Q: What does ML-r²SCAN+rVV10 with HSE06 band edges give for a cubic TmMg(100)/monoclinic GdTaO<sub>4</sub>(010) stack (remark: this method failed a lab check; 4f levels left out)?
A: The n-type Schottky barrier is 0.84 eV.

Task: estimate the ML-r²SCAN+rVV10 with HSE06 band edges result for Fm-3m LaH2(111) on Ama2 Sr2SnS4(100) (remark: this method failed a lab check).
Answer: n-type Schottky barrier 0.47 eV